ML estimates for possibly hypothetical materials (not first-principles results):

Task: estimate the ML-r2SCAN+rVV10 with HSE06 band edges result for the Rh(111)/orthorhombic perovskite-type LaGaO3(010) interface.
Answer: n-type Schottky barrier height 3.08 eV

Q: What does ML-r2SCAN+rVV10 with HSE06 band edges give for the Au(111)/Mg-terminated cubic perovskite-type KMgF3(001) interface?
A: The n-type Schottky barrier height is 5.48 eV.

Q: What does ML-r2SCAN+rVV10 with HSE06 band edges give for the Cu3Au(111)/zabuyelite-type Li2CO3(001) interface?
A: The n-type Schottky barrier height is 4.20 eV.

Q: What does ML-r2SCAN+rVV10 with HSE06 band edges give for the Sr(111)/shcherbinaite-type V2O5(001) interface?
A: The n-type Schottky barrier height is 0.41 eV.

Task: estimate the ML-r2SCAN+rVV10 with HSE06 band edges result for the Tl(0001)/ilmenite-type MgTiO3(10−14) interface.
Answer: n-type Schottky barrier height 0.85 eV

Q: What does ML-r2SCAN+rVV10 with HSE06 band edges give for the W(110)/Ga2O3(010) (β-gallia type) interface?
A: The n-type Schottky barrier height is 0.57 eV.

Q: What does ML-r2SCAN+rVV10 with HSE06 band edges give for Ag(111) on SrMoO4(112) (scheelite structure)?
A: The n-type Schottky barrier height is 1.14 eV.

Q: What does ML-r2SCAN+rVV10 with HSE06 band edges give for the Sc(0001)/fluorite-type ThO2(111) interface?
A: The n-type Schottky barrier height is 1.27 eV.

Q: What does ML-r2SCAN+rVV10 with HSE06 band edges give for the Mo(110)/ZrO2(−111) (baddeleyite type) interface?
A: The n-type Schottky barrier height is 1.38 eV.

Task: estimate the ML-r2SCAN+rVV10 with HSE06 band edges result for the La(001)/fluorite-type CaF2(110) interface.
Answer: n-type Schottky barrier height 2.15 eV

Task: estimate the ML-r2SCAN+rVV10 with HSE06 band edges result for the RuAl(110)/β-NaFeO2-type MgSiN2(100) interface.
Answer: n-type Schottky barrier height 3.17 eV

Task: estimate the ML-r2SCAN+rVV10 with HSE06 band edges result for Pt(001) on YAlO3(010) (orthorhombic perovskite structure).
Answer: n-type Schottky barrier height 4.59 eV

Q: What does ML-r2SCAN+rVV10 with HSE06 band edges give for the Au(001)/rutile-type SnO2(110) interface?
A: The n-type Schottky barrier height is -0.04 eV.

Task: estimate the ML-r2SCAN+rVV10 with HSE06 band edges result for the Ag(111)/X1 oxyorthosilicate-type La2SiO5(−101) interface.
Answer: n-type Schottky barrier height 2.97 eV

Q: What does ML-r2SCAN+rVV10 with HSE06 band edges give for the Al(111)/Hf-terminated orthorhombic perovskite-type SrHfO3(010) interface?
A: The n-type Schottky barrier height is 1.73 eV.

Task: estimate the ML-r2SCAN+rVV10 with HSE06 band edges result for the Ti(0001)/pseudobrookite-type Ta3N5(110) interface.
Answer: n-type Schottky barrier height 0.25 eV

Q: What does ML-r2SCAN+rVV10 with HSE06 band edges give for the Sc(0001)/ilmenite-type ZnTiO3(10−14) interface?
A: The n-type Schottky barrier height is 0.81 eV.

Task: estimate the ML-r2SCAN+rVV10 with HSE06 band edges result for the NiAl(110)/spinel-type MgGa2O4(001) interface.
Answer: n-type Schottky barrier height 1.26 eV

Q: What does ML-r2SCAN+rVV10 with HSE06 band edges give for Li(110) on LiNbO3(11−20) (lithium niobate structure)?
A: The n-type Schottky barrier height is 0.40 eV.

Q: What does ML-r2SCAN+rVV10 with HSE06 band edges give for NiAl(110) on CaCO3(10−14) (calcite structure)?
A: The n-type Schottky barrier height is 3.44 eV.

Q: What does ML-r2SCAN+rVV10 with HSE06 band edges give for Co(0001) on WO3(001) (monoclinic tungsten trioxide structure)?
A: The n-type Schottky barrier height is 0.19 eV.

Q: What does ML-r2SCAN+rVV10 with HSE06 band edges give for the RuAl(110)/olivine-type BeAl2O4(100) interface?
A: The n-type Schottky barrier height is 5.03 eV.

Task: estimate the ML-r2SCAN+rVV10 with HSE06 band edges result for the Zn(0001)/scheelite-type CaWO4(001) interface.
Answer: n-type Schottky barrier height 1.05 eV

Q: What does ML-r2SCAN+rVV10 with HSE06 band edges give for Ir(001) on Ca-ended CaTiO3(010) (orthorhombic perovskite structure)?
A: The n-type Schottky barrier height is 1.22 eV.